Calculated results with some random noise added

LaAlO3 (R-3c), diffusing Ni interstitials in charge state +1, rhombohedral, unpaired electrons: 1 by approximate HSE06 → diffusion barrier (in all three dimensions) 2.26 eV
Nb, Mg substituting Nb and migrating via a Nb vacancy, bcc by approximate r2SCAN → energy barrier for diffusion (excluding formation) (in all three dimensions) 0.6 eV
Si (Fd-3m), Na migration by the interstitial mechanism, diamond-cubic, charge +1 by approximate r2SCAN → migration enthalpy (in all three dimensions) 1.26 eV
Al2O3 (R-3c), N migration by the interstitial mechanism, corundum, charge +3 by approximate HSE06 (remark: r2SCAN's barrier changed by +0.36 eV from the smaller supercell to the larger, so it may not be converged in the cell's size) → rate-limiting migration barrier (in all three dimensions) 3.22 eV
Ge (Fd-3m), Ar_i^0, diamond-cubic by approximate HSE06 → migration energy (in all three dimensions) 0.9 eV
TiO2, interstitial Zn [+2], anatase by approximate r2SCAN → rate-limiting migration barrier (in all three dimensions) 0.46 eV